| Formula | Space group | Case | Theory | Remark | Result |
|---|---|---|---|---|---|
| Ti2BaSb2 | #12 | (11-1) surface plane | ML-r2SCAN | - | surface energy 0.62 J/m² |
| AgYBaO3 | #11 | - | ML-r2SCAN | - | electronic permittivity by r2SCAN 4.14 |
| In0.75Al0.1875Ga0.0625As/InSb0.125As0.875 heterojunction, coherently strained to (001)-oriented In0.25Al0.75As0.25Sb0.75 | - | - | ML-HSE06+SOC | this method failed a lab check | electron barrier from the first layer into the second -0.21 eV |
| W2Mo3V3Ta2O20 | #131 | - | ML-HSE06 | - | predicted band gap 0.68 eV |
| Ca7Ta2Rh3O21 | P-1 | Ta migration by the vacancy mechanism, charge: 2, path: the easiest | ML-r2SCAN on a learned potential's paths | - | migration barrier 2.44 eV |
| Bi2Pd3S2 | #12 | - | ML-r2SCAN | - | shear modulus 14.2 GPa |
| MnTi6Ge | #81 | - | ML-r2SCAN, quasi-harmonic to first order | - | mean linear thermal expansion at 300 K by r2SCAN 9.8 10⁻⁶/K |
| Sn2Au2Mg | #12 | - | ML-r2SCAN | - | shear modulus 20.5 GPa |
| cubic Ge (100)/fcc Cu (111) | - | - | ML-r2SCAN+rVV10 | this method failed a lab check | work of separation 2.33 J/m² |
| CaSr2Si2C2 | #11 | - | ML-r2SCAN | - | resistivity at 300 K 36.6 μΩ cm |
| MgSr2BN3 | #123 | O at the N position (O_{N}), at the chemical potential limit most favorable to the defect | ML-r2SCAN with HSE06 band edges | further charges may be stable | formation energy with Fermi level in mid gap -0.28 eV |
| Ga2V9Al6Ta3Hf4 | #164 | - | ML-r2SCAN | - | plasma frequency 1.58 eV |
| amorphous Si0.6Al0.4N1.2 on InP | - | - | ML-r2SCAN with hybrid band edges, after melting in r2SCAN | this method failed a lab check | electron barrier 2.28 eV |
| BaTi0.5Zr0.5O3/SrHf0.5Zr0.5O3 heterojunction, coherently strained to (001)-oriented GdScO3 | - | - | an ML model of a dielectric-dependent hybrid+SOC | this method failed a lab check | hole barrier from the first layer into the second 0.40 eV |
| P63/mmc Hf2S(0001) on Pm-3m HfRu(100) | - | - | ML-r2SCAN+rVV10 | this method failed a lab check | work of separation 4.70 J/m² |
| orthorhombic TiGe2 (111)/rhombohedral AlF3 (01-12) | - | - | ML-r2SCAN+rVV10 | this method failed a lab check | work of separation 0.33 J/m² |
| YCo2N3 | P63/mmc | - | ML-r2SCAN+rVV10 | - | predicted band gap 0.00 eV |
| C10H14O4Pd | #14 | (10-2) surface plane | ML-r2SCAN+rVV10 | - | ionization potential 4.91 eV |
| amorphous Fe0.66B0.16Al0.11Si0.07 | - | - | ML-r2SCAN | a learned potential made the glass; the modulus is about 15% above a fully relaxed glass's | Young's modulus 165 GPa |
| barium metatantalate (BaTa2O6) | #136 | - | ML-r2SCANh | without LO-TO splitting | highest zone-center phonon frequency 904 cm⁻¹ |
| cubic C (111)/orthorhombic Sb2S3 (100) interface | - | - | ML-r2SCAN+rVV10 with HSE06 band edges | - | valence offset (film less substrate) -0.69 eV |
| C5H7Cl3N2O | #14 | - | ML-r2SCAN+rVV10 | - | mean electron effective mass 4.8 electron masses |
| chalcopyrite BeGeN2 | - | N-on-Ge antisite (N_{Ge}) | ML-r2SCAN with HSE06 band edges | further charges may be stable | transition level above valence band (+1/0) 2.16 eV |
| NiVMgLi5As4 | #23 | - | ML-r2SCAN+rVV10 | - | hole mass 0.91 m_e |